Machine-learning estimates for materials that may not exist:

| crystal | method | remark | zero-frequency dielectric constant |
|---|---|---|---|
| Al0.45H0.33W0.22 glass (1.954 g/cc) | ML-DFT-r2SCAN | a learned potential made the glass | 13.3 |
| Se0.43Te0.33In0.24 glass | ML-DFT-r2SCAN | a learned potential made the glass | 25.1 |
| amorphous Si95B5 oxynitride with 51% N | ML-DFT-r2SCAN | a learned potential made the glass | 6.07 |
| amorphous Zr52N32La16 oxide | ML-DFT-r2SCAN | a learned potential made the glass | 20.1 |